compound & symmetry & system & method & surface formation energy [J/m^2] \\
\hline
GaSi4Ce4N & C2 & (10-1) facet & ML-r2SCAN & 1.01 \\
lithium stannate & C2/c & (100) facet & ML-r2SCAN & 0.84 \\
Lu2MoO6 & I-42m & (102) surface & ML-r2SCAN & 0.88 \\
bismuth magnesium indium sulfide (BiMgInS4) & P4/nnc & (100) facet & ML-r²SCAN+rVV10 & 0.41 \\